Estimates for ideal, clean interfaces

## PdCoO2(01-12) [R-3m]/Sr2Nb5O9(001) [P4/mmm] interface
surrogate r2SCAN+rVV10 results
work of separation: 1.77 J m⁻²

## ZrGeO4(112) [I4_1/a]/RbDyO2(0001) [R-3m] interface
surrogate r2SCAN+rVV10 results
work of separation: 0.57 J m⁻²

## Ti(0001) [P6_3/mmc]/Ta2N(0001) [P-31m] interface
surrogate r2SCAN+rVV10 results
work of separation: 5.7 J m⁻²

## LaGa2(0001) [P6/mmm]/YGe(001) [Cmcm] interface
surrogate r2SCAN+rVV10 results
work of separation: 1.93 J m⁻²

## Pnma LaYO3(001) on Fm-3m SnF3(110)
surrogate r2SCAN+rVV10 results
work of separation: 1.34 J m⁻²

## Fm-3m Au(100) on Pm-3m ZrRh3(100)
surrogate r2SCAN+rVV10 results
work of separation: 3.79 J m⁻²

## ScGe(001) [Cmcm]/GeO2(10-10) [P3_121] interface
surrogate r2SCAN+rVV10 results
remark: this method failed a lab check: work of separation
work of separation: 2.79 J m⁻²

## NiSi(001) [Pnma]/FeNi3(110) [Pm-3m] interface
surrogate r2SCAN+rVV10 results
work of separation: 3.95 J m⁻²

## P63/m Si3N4(10-10) on Cmce BaSiN2(010)
surrogate r2SCAN+rVV10 results
work of separation: 2.32 J m⁻²

## Pm-3m PrCd(111) on Cmc21 Si2N2O(110)
surrogate r2SCAN+rVV10 results
remark: this method failed a lab check: work of separation
work of separation: 2.43 J m⁻²

## Im-3m Cs(110) on Pm-3m HoHg(100)
surrogate r2SCAN+rVV10 results
work of separation: 0.78 J m⁻²

## Fm-3m TiC(100) on P63/mmc MnSb(10-11)
surrogate r2SCAN+rVV10 results
work of separation: 2.24 J m⁻²

## TaAs2(20-1) [C2/m]/TaSe3(001) [P2_1/m] interface
surrogate r2SCAN+rVV10 results
work of separation: 0.61 J m⁻²

## K2SiF6(111) [Fm-3m]/MoTe2(0001) [P6_3/mmc] interface
surrogate r2SCAN+rVV10 results
work of separation: 0.19 J m⁻²

## Nb3B2(100) [P4/mbm]/BaAgSb(10-12) [P6_3/mmc] interface
surrogate r2SCAN+rVV10 results
remark: this method failed a lab check: work of separation
work of separation: 2.14 J m⁻²

## HoMg(110) [Pm-3m]/Ga4GeO8(20-1) [C2/m] interface
surrogate r2SCAN+rVV10 results
remark: this method failed a lab check: work of separation
work of separation: 2.01 J m⁻²

## Ta3S2(010) [Aem2]/TiH2(112) [I4/mmm] interface
surrogate r2SCAN+rVV10 results
work of separation: 1.35 J m⁻²

## Zr-terminated Zr2SnC(0001)/Rh(001) interface
surrogate r2SCAN+rVV10 results
remark: this method has passed no lab check, and failed one on pairs that react
work of separation: 5.55 J m⁻²

## P63/mmc Pt2Si3(0001) on P-3m1 Ho2O2Se(01-11)
surrogate r2SCAN+rVV10 results
remark: this method failed a lab check: work of separation
work of separation: 1.58 J m⁻²

## Ir(110) [Fm-3m]/TiSe(10-10) [P6_3/mmc] interface
surrogate r2SCAN+rVV10 results
work of separation: 3.82 J m⁻²

## LaTe(100) [Fm-3m]/MgF2(100) [P4_2/mnm] interface
surrogate r2SCAN+rVV10 results
remark: this method failed a lab check: work of separation
work of separation: 0.68 J m⁻²

## I4/m Nb5Te4(100) on Fd-3m YRh2(110)
surrogate r2SCAN+rVV10 results
work of separation: 1.59 J m⁻²

## ScAl3C3(0001) [P6_3/mmc]/OsSb2(010) [Pnnm] interface
surrogate r2SCAN+rVV10 results
work of separation: 2.76 J m⁻²

## Pm-3m ZrRu(100) on Fm-3m ScS(100)
surrogate r2SCAN+rVV10 results
work of separation: 2.7 J m⁻²

## Ni3S2(10-11) [R32]/BaB2Se6(001) [Cmce] interface
surrogate r2SCAN+rVV10 results
remark: this method failed a lab check: work of separation
work of separation: 0.42 J m⁻²

## Pt(001) on W5Si3(101) (W5Si3 structure)
surrogate r2SCAN+rVV10 results
remark: this method has passed no lab check, and failed one on pairs that react
work of separation: 4.86 J m⁻²

## Ta(110) [Im-3m]/CdS(0001)A [P6_3mc] interface
surrogate r2SCAN+rVV10 results
remark: this method failed a lab check: work of separation
work of separation: 3 J m⁻²

## Hf2Si(001) [I4/mcm]/PbTe(100) [Fm-3m] interface
surrogate r2SCAN+rVV10 results
remark: this method failed a lab check: work of separation
work of separation: 2.39 J m⁻²

## ScSb(100) [Fm-3m]/Ni3Se2(01-12) [R32] interface
surrogate r2SCAN+rVV10 results
work of separation: 0.66 J m⁻²

## Im-3m W(111) on Pnma GeSe(001)
surrogate r2SCAN+rVV10 results
remark: this method failed a lab check: work of separation
work of separation: 2.63 J m⁻²

## SrNbO3(100) [Pnma]/LaGaO3(100) [Pnma] interface
surrogate r2SCAN+rVV10 results
remark: this method failed a lab check: work of separation
work of separation: 3.07 J m⁻²

## YMg(111) [Pm-3m]/Cd(0001) [P6_3/mmc] interface
surrogate r2SCAN+rVV10 results
work of separation: 1.89 J m⁻²